Learned estimates of DFT results for materials that may not exist (not simulated directly).

Crystal & Symmetry & Method & Transverse acoustic velocity [km s⁻¹] \\
\hline
orthorhombic Ag3CuLa2Pt4 & Pmc2_1 & ML-r2SCAN meta-GGA & 1.64 \\
trigonal Hf9In3N2 & P-3m1 & ML-r2SCAN meta-GGA & 2.17 \\
monoclinic C4H4ClLiO5 & P2_1/c & ML-r2SCAN+rVV10 & 2.04 \\
orthorhombic AsCo3 & Pmmn & ML-r2SCAN meta-GGA & 2.68 \\
tetragonal Pd6ScZr & P4/mmm & ML-r2SCAN meta-GGA & 2.81 \\
tetragonal MnSc2Si2 & P4/mbm & ML-r2SCAN meta-GGA & 4.53 \\
Ba3Gd3InRhO10 & P21 & ML-r2SCAN meta-GGA & 2.68 \\
tetragonal LaPt3Sc2 & P4/mmm & ML-r2SCAN meta-GGA & 1.79 \\
tetragonal NiSc4Zr & P4/mmm & ML-r2SCAN meta-GGA & 2.76 \\
Hf5P & R32 & ML-r2SCAN meta-GGA & 2.21 \\
BaIrPt2 & Cmcm & ML-r2SCAN meta-GGA & 1.71 \\
cubic AgAl2IrLa & I-43m & ML-r2SCAN meta-GGA & 2.08 \\
Mn2Pd5Al & Cmmm & ML-r2SCAN meta-GGA & 2.59 \\
orthorhombic Cu2GaO7SmSr2 & Ima2 & ML-r2SCAN meta-GGA & 3.21 \\
monoclinic O12Ru2Y5 & C2/m & ML-r2SCAN meta-GGA & 3.69 \\
triclinic InSSe & P1 & ML-r2SCAN+rVV10 & 1.82 \\
cubic MgRhTm2 & F-43m & ML-r2SCAN meta-GGA & 1.72 \\
orthorhombic Cr2PZr & Cmcm & ML-r2SCAN meta-GGA & 3.86 \\
La4Gd2ScNb3C7 & I-4 & ML-r2SCAN meta-GGA & 2.73 \\
orthorhombic BaCu3Ni2 & Cmcm & ML-r2SCAN meta-GGA & 2.11 \\
trigonal As2Hf3SSb2 & P3m1 & ML-r2SCAN meta-GGA & 2.31 \\
monoclinic Bi10O10S6Sr & C2/c & ML-r2SCAN meta-GGA & 1.77 \\
orthorhombic As3FO7 & Cmmm & ML-r2SCAN meta-GGA & 4.68 \\
tetragonal Rh4Sc5Zn & P4/mmm & ML-r2SCAN meta-GGA & 2.98 \\